A fitted model's guesses for real and hypothetical materials (not first-principles results).

[an ML model of a dielectric-dependent hybrid + SOC] LaInO3/YInO3 on GdScO3(001) (remark: this method failed a lab check): CBO (YInO3 relative to LaInO3) = -0.2 eV
[an ML model of a dielectric-dependent hybrid + SOC] PbHfO3/Ba0.5Pb0.5SnO3 on PbSnO3(001) (remark: this method failed a lab check): CBO (Ba0.5Pb0.5SnO3 relative to PbHfO3) = -1.2 eV
[an ML model of a dielectric-dependent hybrid + SOC] KTaxNb1−xO3 (x = 0.25)/LaInO3 interface, coherently strained to (001)-oriented RbSbO3 (remark: this method failed a lab check): CBO (LaInO3 relative to KTa0.25Nb0.75O3) = 2.0 eV
[an ML model of a dielectric-dependent hybrid + SOC] SrSnO3/Ba0.5Ca0.5Sn0.75Ti0.25O3 interface, coherently strained to (001)-oriented LaInO3 (remark: this method failed a lab check): CBO (Ba0.5Ca0.5Sn0.75Ti0.25O3 relative to SrSnO3) = 0.7 eV
[an ML model of a dielectric-dependent hybrid + SOC] Ba0.5Ca0.5HfO3/CaSnO3 on Ba0.5Pb0.5TiO3(001) (remark: this method failed a lab check): CBO (CaSnO3 relative to Ba0.5Ca0.5HfO3) = -1.4 eV
[an ML model of a dielectric-dependent hybrid + SOC] CaSnxGe1−xO3 (x = 0.5)/LaxBi1−xAlO3 (x = 0.5) interface, coherently strained to (001)-oriented LSAT (remark: this method failed a lab check): CBO (La0.5Bi0.5AlO3 relative to CaSn0.5Ge0.5O3) = 0.1 eV
[an ML model of a dielectric-dependent hybrid + SOC] β-Al0.5Ga1.5O3/β-Al1.25In0.25Ga0.5O3 on β-Al0.75In0.5Ga0.75O3(−201) (remark: this method failed a lab check): CBO (β-Al1.25In0.25Ga0.5O3 relative to β-Al0.5Ga1.5O3) = 0.5 eV
[an ML model of a dielectric-dependent hybrid + SOC] BiAlxSc1−xO3 (x = 0.5)/NaTaO3 interface, coherently strained to (001)-oriented NaTa0.25Sb0.75O3 (remark: this method failed a lab check): CBO (NaTaO3 relative to BiAl0.5Sc0.5O3) = 0.1 eV
[an ML model of a dielectric-dependent hybrid + SOC] BiScO3/Ba0.5Sr0.5Zr0.75Sn0.25O3 interface, coherently strained to (001)-oriented SrTiO3 (remark: this method failed a lab check): CBO (Ba0.5Sr0.5Zr0.75Sn0.25O3 relative to BiScO3) = 1.1 eV
[an ML model of a dielectric-dependent hybrid + SOC] β-AlGaO3/β-Ga2O3 interface, coherently strained to (010)-oriented β-Al0.5In0.5GaO3 (remark: this method failed a lab check): CBO (β-Ga2O3 relative to β-AlGaO3) = -1.0 eV
[an ML model of a dielectric-dependent hybrid + SOC] β-AlxIn1−xGaO3 (x = 0.75)/β-Al0.75Lu0.5Sc0.75O3 interface, coherently strained to (010)-oriented β-Al1.5Ga0.5O3 (remark: this method failed a lab check): CBO (β-Al0.75Lu0.5Sc0.75O3 relative to β-Al0.75In0.25GaO3) = 1.4 eV
[an ML model of a dielectric-dependent hybrid + SOC] β-(AlxGa1−x)2O3 (x = 0.375)/β-AlGaO3 interface, coherently strained to (010)-oriented β-Al0.25Ga1.75O3 (remark: this method failed a lab check): CBO (β-AlGaO3 relative to β-Al0.75Ga1.25O3) = 0.3 eV